ML-HSE06 + spin-orbit coupling gives the GaAs$_{1-x}$P$_x$ (x = 0.5625)/In$_{0.0625}$Al$_{0.25}$Ga$_{0.6875}$As heterojunction, strained to AlP (001) (remark: this method failed a lab check) an electron barrier from the first layer into the second of -0.14 eV.
ML-r²SCAN predicts that Si$_{0.45}$Ti$_{0.24}$Sc$_{0.2}$Mg$_{0.11}$O$_{1.44}$N$_{0.23}$ glass (remark: a learned potential made the glass) has an estimated gap with tail states of 2.57 eV.
ML-r2SCAN+rVV10 predicts that the (110) facet of cubic KGe$_2$ (Fd-3m) has a work function of 3.08 eV.
ML-r2SCAN+rVV10 with HSE06 band edges gives a film of In$_2$Ge$_2$O$_7$(010) [C2/m] on InGaO$_3$(0001) [P6$_3$/mmc] a valence offset (film less substrate) of -0.30 eV.
ML-r2SCAN+rVV10 predicts that BaSr3Ca4Ag4F20 (Fmm2) (remark: without LO-TO splitting) has a top optical phonon of 435 cm⁻¹.
ML-r²SCAN predicts that tetragonal RhFeIr$_5$ (P4/mmm) has a plasma frequency of 4.79 eV.
ML-r2SCAN with HSE06's shift predicts that amorphous Ta49Ba22Ga17Ge12 oxide (remark: a learned potential made the glass; this method failed a lab check) has an estimated Tauc gap of 4.98 eV.
ML-HSE06 + spin-orbit coupling gives the In$_x$Ga$_{1-x}$As (x = 0.875)/Al$_{0.5625}$Ga$_{0.4375}$As$_{0.4375}$Sb$_{0.5625}$ heterojunction, strained to InP (110) (remark: this method failed a lab check) a hole barrier from the first layer into the second of -0.08 eV.
ML-r2SCAN+rVV10 predicts that monolayer WSe2 on HfN(100) has a unrelaxed work of separation of 1.15 J/m².
ML-r²SCAN predicts that monoclinic RaCdS$_2$O$_8$ (Pm) has a mean electron mass of 0.54 electron masses.
ML-r2SCAN+rVV10 with HSE06 band edges gives a film of SiS$_2$(100) [Ibam] on HgCdTe$_2$(112) [P-4m2] [zincblende (110)] a valence offset (film less substrate) of -1.77 eV.
an ML model of the study of a defect (r2SCAN, against HSE06's band edges, with one trapped carrier's self-interaction removed) predicts that Tm on Zn's site in Zn2PN3 (Cmc21) (remark: further charges may be stable) has a defect's formation energy in mid-gap, under the growth that favours it of 1.68 eV.
ML-r²SCAN gives the Cu–B exchange defect in tetragonal Cu$_4$BP$_8$ (I4$_1$/a) (charge: 0) an energy to exchange two nearby atoms of 1.87 eV.
an ML model of the study of a defect (r2SCAN, against HSE06's band edges) gives interstitial Te in Ta3Al2In7O21 (R-3) (remark: further charges may be stable) a defect's formation energy in mid-gap, under the growth that favours it of 4.14 eV.
ML-r²SCAN gives triclinic Cu$_2$HgGeTeS$_3$ (P1) an electronic permittivity of 11.7.
ML-BEEF-vdW, on RPBE's structures predicts that the (001) surface of ReIrV3 (P4/mmm) has an adsorption energy of OOH by BEEF-vdW of 2.21 eV.